Surrogate-model predictions

Calculations on C49 ZrSi2 (010) deposited on bcc W (110) with ML-r2SCAN+rVV10 yield a work of interfacial separation of 5.2 J m-2.

Calculations on rhombohedral RbSmSe2 (10-11) deposited on trigonal SrMg2Bi2 (0001) with ML-r2SCAN+rVV10 yield a work of interfacial separation of 0.5 J m-2.

With ML-r2SCAN+rVV10, we obtain for rhombohedral HgIn (10-14) deposited on zinc-blende ZnTe (110) (remark: this method failed a lab check: work of separation) a work of interfacial separation of 0.6 J m-2.

Calculations on C15 YRh2 (100) deposited on ferroelectric orthorhombic ZrO2 (100) with ML-r2SCAN+rVV10 (remark: this method failed a lab check: work of separation) yield a work of interfacial separation of 2.2 J m-2.